Rough figures, taken from calculations and perturbed at random.

Going by approximate r2SCAN+rVV10 with HSE06 band edges, the hole barrier from the lower sheet into the upper for ZrSe2 on WSe2 (remark: this method failed a lab check: barrier for holes) should be about 1.07 eV.
When Sb interstitial migration in SnO (stannous oxide) (P4/nmm, no. 129, tetragonal, 1- charge state) is treated with approximate HSE06, the migration barrier (within the (0 0 1) plane) is about 0.68 eV.
Estimated metastable transition level below conduction band (+1/0) for a nearest-neighbor H(i)–P(Si) pair in quartz (silicon dioxide) (P3221, no. 154) (approximate HSE06): 4.9 eV.
The conduction offset (film less substrate) for P-4m2 Si3Ge (112) [diamond structure (110)] deposited on Fm-3m PbSe (110), according to approximate r2SCAN+rVV10 with HSE06 band edges, is about 0.6 eV.
The approximate HSE06 metastable transition level below conduction band (-1/-2) for a nearest-neighbor H(i)–H(i) pair in alpha-aluminum oxide is 2.9 eV.
